Calculated results with some random noise added

wurtzite AlN [P63mc], Si_Al-V_N complex by approximate HSE06 => binding energy associated with Si_Al(+1) + v_N(-1) → Si_Al–v_N(0) 1.44 eV
cubic Y2O3 [Ia-3], F_O-Ge_Y pair by approximate HSE06 => binding energy for F_O(0) + Ge_Y(-1) → F_O–Ge_Y(-1) 1.4 eV
HfZrO4 [Pc], Y occupying one Hf site as a nearest neighbour of a single Y atom replacing Hf, an ordered alloy by approximate HSE06 (remark: the host may rearrange around Y_Hf–Y_Hf(+2); the host may rearrange around Y_Hf(+1)) => binding energy (positive if they attract) (Fermi level at the host's own trapped hole's level) 0 eV
Cu2O [Pn-3m], N on O's site next to Zn on Cu's site by approximate HSE06 => binding energy (attraction positive) for N_O(-1) + Zn_Cu(+1) → N_O–Zn_Cu(0) 1.31 eV
α-Al2O3, first-neighbour pair formed by the Ga-on-Al substitution and one O atom in an interstitial position by approximate HSE06 => binding energy (positive if they attract) (between neutral defects) -0.35 eV
beta-Si3N4 [P63/m], B on Si's site next to Hf on Si's site by approximate HSE06 => binding energy (positive if they attract) (between neutral defects) 0.62 eV
InGaZnO4 [P2/m], Hf on In's site next to Hf on In's site, an ordered alloy by approximate HSE06 => binding energy of the +2 complex -0.07 eV
zinc-blende AlAs [F-43m], empty Al lattice site as a nearest neighbour of the Te-on-As substitution by approximate HSE06 (remark: v_Al can rearrange into a lower defect) => binding energy (positive if they attract) (between neutral defects) 2.95 eV